| Compound | Symmetry | Functional | Hole mass (along c) [m_e] |
|---|---|---|---|
| ScRhCl6 | C2 | ML-r2SCAN+rVV10 | 3.1 |
| InCdBSe4 | I-4, no. 82 | ML-r2SCAN+rVV10 | 0.95 |
| NbNaB9Sb3O21 | R3c, no. 161 | ML-DFT (r2SCAN) | 11.0 |
| IrCuBaO6 | C2, no. 5 | ML-DFT (r2SCAN) | 15.2 |
| ZrCrAgS4 | I212121, no. 24 | ML-DFT (r2SCAN) | 0.98 |
| Mg8Sr15BaSb7As9 | P63, no. 173 | ML-r2SCAN+rVV10 | 0.47 |
| Ca5Te4Se | Immm, no. 71 | ML-r2SCAN+rVV10 | 0.78 |
| BaMg(SO4)2 | P321 | ML-r2SCAN+U | 5.3 |
| MgCdZnF6 | P42nm | ML-DFT (r2SCAN) | 5.2 |
| K3Ca2UO6 | C2/m | ML-r2SCAN+U | 43 |
| ScO4N | Aem2, no. 39 | ML-r2SCAN+rVV10 | 6.4 |
| TlNa3Br6 | P21/c, no. 14 | ML-r2SCAN+rVV10 | 4.4 |
| MnNa3F7 | Cm, no. 8 | ML-r2SCAN+U+rVV10 | 12.8 |
| strontium tellurate | I41/amd, no. 141 | ML-DFT (r2SCAN) | 6.0 |
| C2H6TeSBr4 | P-1, no. 2 | ML-r2SCAN+rVV10 | 0.88 |
| Cr4Zn21Lu7I36Cl12 | P1, no. 1 | ML-r2SCAN+rVV10 | 5.7 |